## La2O [P-3m1]
ML-DFT-r2SCAN results
plasma energy: 3.67 eV

## Zr₂HfMg₂ [R3̄m]
ML-DFT-r2SCAN results
plasma energy: 3.30 eV

## CoRhNbO6 [P42nm]
ML-r2SCAN+U results
plasma energy: 0.45 eV

## Sb₂SnN₃ [Cmc2₁]
ML-r2SCAN+rVV10, from the Fermi surface results
direction-averaged plasma frequency: 2.41 eV

## YAg6Ga2 [P4/mmm]
ML-DFT-r2SCAN results
plasma energy: 5.55 eV

## Zn₂B₂TePd₇Rh [Pnma]
ML-DFT-r2SCAN results
plasma energy: 3.07 eV

## Rh₄NbMg₃ [Pmmm]
ML-DFT-r2SCAN results
plasma energy: 3.63 eV

## NiSrH₃ [Pm3̄m]
ML-DFT-r2SCAN results
plasma energy: 5.18 eV

## SrAuGaSn [R3m]
ML-DFT-r2SCAN results
plasma energy: 4.34 eV

## TiNb5C6 [P3]
ML-DFT-r2SCAN results
plasma energy: 5.05 eV

## Ga₅Fe₂Y₄ [P2/m]
ML-DFT-r2SCAN results
plasma energy: 3.25 eV

## Al₄Co₂Fe [I4/mmm]
ML-DFT-r2SCAN results
plasma energy: 2.96 eV

## VAl₃Nb₂Ge₂ [Pmmm]
ML-DFT-r2SCAN results
plasma energy: 3.38 eV

## Pd₂NiFe [P4/mmm]
ML-DFT-r2SCAN results
plasma energy: 6.34 eV

## LaPd5Al2 [I4/mmm]
ML-DFT-r2SCAN results
plasma energy: 4.03 eV

## Zn₃Mn₄Sc₂C₃ [C2/c]
ML-DFT-r2SCAN results
plasma energy: 1.51 eV